Estimated by a model fitted to DFT

| crystal | symmetry | system | method | remark | result |
|---|---|---|---|---|---|
| alpha-aluminum oxide | R-3c | Li substitutional on Al adjacent to an Y substitutional on Al | ML-predicted HSE06 hybrid DFT | - | binding energy of the complex for Li_Al²⁻ + Y_Al⁰ → (Li_Al–Y_Al)²⁻ (energy released on pairing) 0.24 eV |
| zinc-blende indium(III) phosphide | - | B substitutional on In adjacent to a Mo substitutional on In | surrogate HSE06 hybrid DFT | - | binding energy of the complex for B_In⁰ + Mo_In⁰ → (B_In–Mo_In)⁰ (energy released on pairing) 0.04 eV |
| cubic zinc sulphide | - | N substitutional on S adjacent to a Si substitutional on Zn | ML-estimated HSE06 hybrid DFT | shallow levels aren't counted | (+/-) thermodynamic transition level above the valence band edge 2.91 eV |
| HfZrO4 (HZO) | Pc | Sb substitutional on Zr adjacent to a missing Zr atom, an ordered alloy | estimated HSE06 hybrid DFT | - | binding energy of the complex for neutral pair from neutral constituents (energy released on pairing) 3.17 eV |
| β-Si3N4 | P63/m | C on Si's site next to Sr on Si's site | ML-HSE06 hybrid DFT | shallow levels aren't counted | (2-/4-) thermodynamic transition level below the conduction band edge 0.7 eV |
| wurtzite aluminum nitride | P6_3mc | Fe substitutional on Al adjacent to a Sc substitutional on Al | ML-predicted HSE06 hybrid DFT | - | binding energy of the complex for Fe_Al⁻ + Sc_Al⁰ → (Fe_Al–Sc_Al)⁻ (energy released on pairing) 0.16 eV |
| diamond cubic Si | Fd-3m | B on Si's site next to Be on Si's site | ML-predicted HSE06 hybrid DFT | shallow levels aren't counted | (-/2-) thermodynamic transition level above the valence band edge 0.37 eV |
| wurtzite beryllia | P6_3mc | Ti substitutional on Be adjacent to an Y substitutional on Be | ML-estimated HSE06 hybrid DFT | - | binding energy of the complex for Ti_Be⁺ + Y_Be⁺ → (Ti_Be–Y_Be)²⁺ (energy released on pairing) -0.41 eV |
| 3C-SiC | F-43m | B on Si's site next to interstitial Ni | ML-estimated HSE06 hybrid DFT | - | binding energy of the complex for E_F at the VBM (energy released on pairing) 1.69 eV |
| α-quartz silicon dioxide | P3_221 | Nb substitutional on Si adjacent to interstitial O | estimated HSE06 hybrid DFT | shallow levels aren't counted | (+/0) thermodynamic transition level above the valence band edge 2.18 eV |
| monoclinic gallium(III) oxide | - | As substitutional on Ga adjacent to a B substitutional on Ga | ML-predicted HSE06 hybrid DFT | - | binding energy of the complex for As_Ga⁰ + B_Ga⁰ → (As_Ga–B_Ga)⁰ (energy released on pairing) 0.34 eV |
| baddeleyite (zirconium dioxide) | - | Si substitutional on O adjacent to a F interstitial defect | surrogate HSE06 hybrid DFT | shallow levels aren't counted | (-/3-) thermodynamic transition level above the valence band edge 3.89 eV |
| α-quartz germania | P3_121 | Fe substitutional on Ge adjacent to a Cl interstitial defect | ML-estimated HSE06 hybrid DFT | - | binding energy of the complex for Fe_Ge⁺ + Cl_i⁺ → (Fe_Ge–Cl_i)²⁺ (energy released on pairing) -0.19 eV |
| hexagonal lanthana | P-3m1 | N substitutional on O adjacent to a Sb substitutional on La | estimated HSE06 hybrid DFT | - | binding energy of the complex for N_O⁵⁺ + Sb_La²⁺ → (N_O–Sb_La)⁷⁺ (energy released on pairing) -0.41 eV |
| Ta | Im-3m | B migration by the vacancy mechanism, bcc, on Ta's site, paired with a vacancy of Ta | ML-estimated r2SCAN meta-GGA | - | migration barrier 1.15 eV |
| 2H-MoS2 | P63/mmc | As on S's site next to O on S's site | ML-predicted HSE06 hybrid DFT | shallow levels aren't counted | acceptor ionization energy (0/-) 0.35 eV |
| zircon (ZrSiO4) | - | La substitutional on Zr adjacent to a Nb substitutional on Si | estimated HSE06 hybrid DFT | - | binding energy of the complex for La_Zr⁻ + Nb_Si⁻ → (La_Zr–Nb_Si)²⁻ (energy released on pairing) 0.03 eV |
| fluorite-type nickel disilicide | Fm-3m | W–vacancy pair moving on the Si sublattice | ML-r2SCAN meta-GGA | - | migration barrier 1.97 eV |
| monoclinic hafnia | - | Lu substitutional on Hf adjacent to a Sn substitutional on Hf | ML-estimated HSE06 hybrid DFT | shallow levels aren't counted | acceptor ionization energy (0/-) 0.58 eV |
| tetragonal stannous oxide | P4/nmm | Sb interstitial migration, singly positive | estimated r2SCAN meta-GGA | - | migration barrier 0.71 eV |
| ZnTe (zinc telluride) | F-43m | Na substitutional on Zn adjacent to a Cu interstitial defect | ML-predicted HSE06 hybrid DFT | - | binding energy of the complex for Na_Zn⁻ + Cu_i⁺ → (Na_Zn–Cu_i)⁰ (energy released on pairing) 0.57 eV |
| c-boron arsenide | - | missing B atom adjacent to a Na interstitial defect | ML-predicted HSE06 hybrid DFT | - | binding energy of the complex for neutral pair from neutral constituents (energy released on pairing) 2.48 eV |
| zinc-blende aluminum arsenide | F-43m | Se substitutional on As adjacent to a missing Al atom | ML-estimated HSE06 hybrid DFT | shallow levels aren't counted | (-/2-) thermodynamic transition level below the conduction band edge 1.04 eV |
| sinoite (disilicon dinitride oxide) | - | Zr substitutional on Si adjacent to a F interstitial defect | ML-estimated HSE06 hybrid DFT | - | binding energy of the complex for neutral pair from neutral constituents (energy released on pairing) 0.98 eV |
| GaAs | F-43m | Bi migration by the interstitial mechanism, zinc-blende, charge -1 | surrogate HSE06 hybrid DFT | - | migration barrier 1.09 eV |
| hexagonal boron nitride | P6_3/mmc | I–vacancy pair moving on the N sublattice, singly positive | ML-estimated r2SCAN meta-GGA | - | migration barrier 4.69 eV |
| alpha-germanium | - | substitutional Ga atom adjacent to a substitutional Sb atom | estimated HSE06 hybrid DFT | - | binding energy of the complex for E_F at the CBM (energy released on pairing) 0.44 eV |
| CuAu-I ordered InGaAs2 | P-4m2 | Ba on In's site next to Zn on Ga's site, an ordered alloy | ML-HSE06 hybrid DFT | - | binding energy of the complex for neutral pair from neutral constituents (energy released on pairing) 0.42 eV |
| bixbyite indium(III) oxide | Ia-3 | W interstitial migration, net charge +6 | ML-predicted r2SCAN meta-GGA | - | migration barrier 1.8 eV |
| cubic yttria | Ia-3 | F substitutional on O adjacent to a Ti substitutional on Y | ML-predicted HSE06 hybrid DFT | - | binding energy of the complex for F_O⁻ + Ti_Y⁻ → (F_O–Ti_Y)²⁻ (energy released on pairing) 0.05 eV |
| 2H-WSe2 | P63/mmc | Ga on W's site next to Mg on W's site | ML-estimated HSE06 hybrid DFT | shallow levels aren't counted | acceptor ionization energy (0/-) 0.35 eV |
| InGaZnO4 (IGZO) | P2/m | Nb substitutional on Ga adjacent to a F interstitial defect, an ordered alloy | ML-HSE06 hybrid DFT | - | binding energy of the complex for Nb_Ga²⁺ + F_i⁻ → (Nb_Ga–F_i)⁺ (energy released on pairing) 0.98 eV |